hexagonal Ni3BaSi2 [P6/mmm], (11-21) face by ML-r²SCAN → WF 3.12 eV